{"compound": "corundum-type Cr₂O₃(0001)/β-TeO₃(011̄2)", "method": "ML-r2SCAN+rVV10 with HSE06 band edges", "valence offset (film less substrate) [eV]": 1.24}
{"compound": "NaCl-type LiI(100)/orthorhombic GeSe(100)", "method": "ML-r2SCAN+rVV10 with HSE06 band edges", "valence offset (film less substrate) [eV]": -1.24}
{"compound": "orthorhombic RuAs₂(010)/orthorhombic Sr₂Nb₂O₇(010)", "method": "ML-r2SCAN+rVV10 with HSE06 band edges", "valence offset (film less substrate) [eV]": 2.29}
{"compound": "chalcopyrite-type ZnSnSb₂(100)/chalcopyrite CuBS₂(103)", "method": "ML-r2SCAN+rVV10 with HSE06 band edges", "valence offset (film less substrate) [eV]": 1.23}
{"compound": "R3m InSe(0001) on P42/nmc HfO2(101), fit 3", "method": "ML-r2SCAN+rVV10 with HSE06 band edges", "valence offset (film less substrate) [eV]": 2.44}
{"compound": "monoclinic InGa₃N₄(010) [wurtzite (11-20)]/TiO₂(100) [P4₂/mnm]", "method": "ML-r2SCAN+rVV10 with HSE06 band edges", "valence offset (film less substrate) [eV]": 1.18}
{"compound": "rhombohedral ZnPtF₆(011̄2)/bixbyite Dy₂O₃(110)", "method": "ML-r2SCAN+rVV10 with HSE06 band edges", "remark": "4f levels left out", "valence offset (film less substrate) [eV]": -1.52}
{"compound": "TiO₂(100) [P4₂/mnm]/orthorhombic SrSnO₃(001)", "method": "ML-r2SCAN+rVV10 with HSE06 band edges", "valence offset (film less substrate) [eV]": 0.87}